formula  space group  system  theory  result
BaSr2Al9Zn3Ir  R3m  -  ML-r2SCAN meta-GGA  plasmonic quality factor −ε$_1$/ε$_2$ at 633 nm 0.16
orthorhombic ScCrS$_3$  #62  (110) surface plane, from the bulk band edges  ML-r2SCAN meta-GGA  conduction band minimum below the vacuum level 5.19 eV
hexagonal LaY$_4$GaIr$_5$Au$_{10}$  #187  -  ML-r2SCAN meta-GGA  average volume per atom 19.2 Å3/atom
monoclinic Ca$_4$Zn$_4$O$_{11}$  #6  at 300 K  ML-r2SCAN meta-GGA  lattice thermal conductivity (k$_L$) 2.55 W/m·K
Eu3VP3O  Pnma  -  ML-r2SCAN+rVV10  700–1350 nm absorption cross section per volume of a sphere in water in the small-particle limit 6.26 μm²/μm³
cubic CaPd$_4$Ag  #216  -  ML-r2SCAN meta-GGA  ε″(633 nm) 15.4
Al3Au4  I4/mmm  -  ML-r2SCAN meta-GGA  ρλ along the worst axis 24.2 ×10⁻¹⁶ Ω m²